Machine-learning estimates, not calculations

When I4/mmm TiAl3(101) on P-31m InSiTe3(0001) is calculated with ML-estimated r2SCAN+rVV10 (remark: this method failed a lab check: work of separation), the work of separation (WoS) is 1.35 J/m².

When P6222 NbGe2(0001) on Fm-3m PbSe(111) is calculated with ML-estimated r2SCAN+rVV10 (remark: this method failed a lab check: work of separation), the work of separation (WoS) is 1 J/m².

When Pm-3m NiAl(110) on Fm-3m Pt(100) is calculated with ML-estimated r2SCAN+rVV10, the work of separation (WoS) is 4.69 J/m².

We ran ML-estimated r2SCAN+rVV10 on Fm-3m YB12(110) on P63/mmc Ti2GaN(0001) and found that its work of separation (WoS) is 5.7 J/m².

When Fm-3m TiC(100) on Cmcm Fe3Al2Si4(010) is calculated with ML-estimated r2SCAN+rVV10, the work of separation (WoS) is 2.29 J/m².

We ran ML-estimated r2SCAN+rVV10 on Pnma SrTa2O6(100) on Pm-3m PbTiO3(110) and found that its work of separation (WoS) is 2.47 J/m².

When P4/mmm NbRu(111) on Pnma ZrPtGe(001) is calculated with ML-estimated r2SCAN+rVV10, the work of separation (WoS) is 4.22 J/m².

When R-3m MgB9N(0001) on P-3m1 SrMg2Sb2(0001) is calculated with ML-estimated r2SCAN+rVV10, the work of separation (WoS) is 0.94 J/m².

When Pm-3m FeNi3(111) on P4/nmm ZrSiSe(001) is calculated with ML-estimated r2SCAN+rVV10, the work of separation (WoS) is 1.58 J/m².

When P6/mmm NbAu2(11-20) on F-43m GaAs(111)B is calculated with ML-estimated r2SCAN+rVV10 (remark: this method failed a lab check: work of separation), the work of separation (WoS) is 2.11 J/m².

When Im-3m Cr(100) on Im-3m Cs(100) is calculated with ML-estimated r2SCAN+rVV10, the work of separation (WoS) is 0.59 J/m².

When P4_2/mnm Ti2N(110) on Ibam V6Si5(011) is calculated with ML-estimated r2SCAN+rVV10, the work of separation (WoS) is 4.49 J/m².